Learned estimates of DFT results for known or invented materials

amorphous Se-Sb-Te-Ga (12 at.% Sb, 10 at.% Te and 8 at.% Ga, balance Se); ML-HSE06 (remark: a learned potential made the glass); predicted gap without tail states: 1.5 eV
Ga₂MgO₆Ti (R3); ML-r²SCAN; mean electron effective mass: 4 m_e
C16H13N3S (P-1), at 300 K; ML-r²SCAN; isotopically pure lattice thermal conductivity: 1.5 W/(m K)
K3RbTa4P2O17 (P21/m); ML-r²SCAN; formation energy: -2.8 eV/atom
A15 Nb₃Te; ML-r²SCAN; phonon-limited resistivity at 300 K: 32 μΩ cm
amorphous As47Ge14Se39; ML-r2SCAN with HSE06's shift (remark: a learned potential made the glass; this method failed a lab check); predicted Tauc gap: 1.2 eV
ordered Zr₂.₅Ti₀.₅TeN₂ (P4/mmm); ML-r²SCAN; formation energy: -1.5 eV/atom
Ce₂N₅PSr (I4/mcm); ML-r²SCAN; mean electron effective mass: 12 m_e
amorphous Si₂₉.₄B₁₀.₉O₂₉.₃N₃₀.₅; ML-r2SCAN+rVV10 (remark: a learned potential made the glass); Young's modulus: 137 GPa
InMn₂Y (Fm3̄m); ML-r²SCAN; phonon-limited resistivity at 300 K: 53 μΩ cm
ordered MgIn₀.₇₅Al₀.₂₅ (P4/mmm); ML-r²SCAN; plasma frequency: 8.9 eV
CaFe₂H₈ (C2/m); ML-r2SCAN+U+rVV10; hole mass: 5 m_e
H₈N₂Si₁₄ (C2/c); ML-r2SCAN+rVV10; mean electron effective mass: 0.6 m_e
Cu(110)/SnSe monolayer junction; ML-r2SCAN+rVV10 with HSE06 band edges (remark: this method failed a lab check); electron barrier: 0.6 eV
CuMnNbS₄ (Imm2), Cu–S antisite pair, charge: 0; ML-r2SCAN+rVV10; energy to exchange two nearby atoms: 2.6 eV
KTl2AcCl6 (R3); ML-r2SCAN+rVV10; mean electron effective mass: 1.3 m_e